Estimates from a network trained on simulations for known or invented materials (not first-principles results)

Calculations on K2Cd(N3)4 (C2/m) with ML-DFT-r2SCAN yield an εs of 6.27.

Calculations on KLuTe3Zn (Cmcm) with ML-DFT-r2SCAN yield an εs of 12.5.

Calculations on O9ScV3 (Cc) with ML-DFT-r2SCAN yield an εs of 11.5.

With ML-DFT-r2SCAN, we obtain for Na2Se3Zr (C2/m) an εs of 19.4.

Calculations on SrAg2ZrCl8 (P-1) with ML-r2SCAN and r2SCAN+rVV10 yield an εs of 8.4.

Calculations on AcLa2Ag3O6 (R3m) with ML-B3LYP yield an εs of 11.2.

With ML-r2SCAN+rVV10, we obtain for AgCsTe3Zr (P21/m) an εs of 18.4.

With ML-r2SCAN and r2SCAN+rVV10, we obtain for Rb2AgTaSe4 (Fddd) an εs of 7.0.

Calculations on Al3K3O8 (P-3m1) with ML-r2SCAN+U and HSE06 yield an εs of 6.49.

With ML-r2SCAN+U and PBEsol+U, we obtain for CoGaO10SeV2Zn2 (P-1) an εs of 10.6.

With ML-DFT-HSE06, we obtain for CaLaN2NbO4Zr (P21) an εs of 54.4.

With ML-r2SCAN+U and HSE06, we obtain for NiSb2O4 (P42/mbc) an εs of 9.5.

With ML-r2SCAN and r2SCAN+rVV10, we obtain for As3S6Sc (P21) an εs of 13.2.

With ML-r2SCAN+U and HSE06, we obtain for AlInO6Y2 (Pnma) an εs of 17.6.

With ML-r2SCAN and r2SCAN+rVV10, we obtain for F16Ge7 (Cc) an εs of 20.9.

With ML-DFT-r2SCAN, we obtain for Y2SrF8 (C2/m) an εs of 9.5.

With ML-r2SCAN+U and HSE06, we obtain for B4NdO12W3 (R32) an εs of 10.7.

Calculations on Cr3FeMo4O16 (C2/m) with ML-r2SCAN+U and HSE06 yield an εs of 12.8.

Calculations on F6MgSe (P2/m) with ML-r2SCAN and HSE06 yield an εs of 7.5.

Calculations on AsO32Ra4V7Zn8 (P-3) with ML-DFT-r2SCAN yield an εs of 13.5.

Calculations on Mg30MnCrO32 (P4/mmm) with ML-r2SCAN+U, with HSE06's ε∞ yield an εs of 9.8.

Calculations on Li6Ni3O15Si3W (Pmn21) with ML-DFT-r2SCAN yield an εs of 7.8.

Calculations on Lu3O4 (P21/c) with ML-DFT-HSE06 yield an εs of 16.8.

With ML-r2SCANh, we obtain for NaNbO3 (R-3) an εs of 12.9.